# Properties predicted by machine learning for known or invented materials (not first-principles results)

## orthorhombic SiRu6W (Pmm2)
ML-r2SCAN meta-GGA results
predicted bandgap: 0.00 eV

## amorphous Nb0.7Hf0.3O2.35 on Ge7Sn
ML-r2SCAN with hybrid band edges results
remark: a learned potential made the glass; this method failed a lab check
barrier height for electrons going from the semiconductor to the insulator: 1.67 eV

## BaCu2(VO4)2 (P-1)
ML-r2SCAN+U results
formation energy from the elements: -2.15 eV atom⁻¹

## orthorhombic SrLaAuSe2S (Cmcm)
ML-r2SCAN meta-GGA results
bulk modulus B: 51.5 GPa

## (0001) hexagonal Mn3Ga10 surface (P63/mmc)
ML-r2SCAN meta-GGA results
surface energy per unit area: 0.99 J m-2

## (01-12) rhombohedral Ta5Ga2C3 surface (R-3m)
ML-RPBE results
carbon adsorption energy calculated with the RPBE functional: 1.96 eV

## InGaAs2(001) covered by Zr3Cu4Si2
ML-r2SCAN meta-GGA results
specific interfacial energy: 0.18 J m-2

## tetragonal InGa17Ag7Te18As7 (I-4m2)
ML-r2SCAN meta-GGA results
electronic dielectric permittivity εel (r2SCAN meta-GGA): 11.7

## tetragonal ordered In0.5Ga0.5Sb (P-4m2), Sb(i) center
ML-HSE06 hybrid DFT results
remark: further charges may be stable
(-/0) charge transition level above the VBM: 0.46 eV

## YGe3(010)/CoGa3(100)
ML-r2SCAN+rVV10 results
remark: this method failed a lab check
interfacial work of separation: 2.57 J m-2

## Ru(0001)/Y2O3(110) interface
ML-r2SCAN+rVV10 with HSE06 band edges results
φBn: 2.41 eV

## ScPtSb(110)/SrY2O4(001)
ML-r2SCAN+rVV10 results
remark: this method failed a lab check
interfacial work of separation: 1.29 J m-2

## (001) orthorhombic Zr3Si2AlS3 surface (Pmmn)
ML-r2SCAN meta-GGA results
surface energy per unit area: 0.34 J m-2

## interface of GaSb with In0.3125Ga0.6875As0.875Sb0.125, coherently strained to (001)-oriented InP
ML-HSE06 + spin-orbit coupling results
remark: this method failed a lab check
barrier height for holes going from the first layer to the second layer: 0.66 eV

## Ag2ZnSiTe4 (I-42m), at 300 K
ML-r2SCAN+rVV10 results
lattice thermal conductivity without isotope scattering: 1.23 W/m·K

## monoclinic Ga3SbSeS2 (Cm)
ML-r2SCAN+rVV10 results
remark: without LO-TO splitting
highest Γ-point phonon frequency: 357 1/cm

## Immm Nb3B4(101) on P63/mmc InGaO3(11-20)
ML-r2SCAN+rVV10 results
remark: this method failed a lab check
interfacial work of separation: 2.76 J m-2

## Lu2Pa2Al4Fe2O17 (C2/m)
ML-r2SCAN meta-GGA results
directionally averaged lattice thermal conductivity κl at 300 K for a monoisotopic composition (Peierls–Boltzmann equation, r2SCAN): 4.4 W/m·K

## RaScSn (P-6m2)
ML-r2SCAN meta-GGA results
bulk modulus B: 35.1 GPa

## a-Al2O3–Tl3Rh interface, interfacial oxygen 2 nm⁻²
ML-r2SCAN meta-GGA results
remark: a learned potential made the glass
unrelaxed work of adhesion: 1.08 J m-2

## monoclinic K9Al2Fe3O9 (Pm)
ML-r2SCAN+U results
bulk modulus B: 40.4 GPa

## a-Ba0.58Ge0.42O0.864N0.37
ML-r2SCAN+rVV10 results
remark: a learned potential made the glass
energy of formation ΔEf: -2.03 eV atom⁻¹

## (310) monoclinic BaCaGaF7 surface (C2/c)
ML-r2SCAN+U results
valence band maximum below the vacuum level: 8.53 eV

## amorphous Ge16Sb34S50
an ML model of a learned potential results
ρ: 4.04 g cm⁻³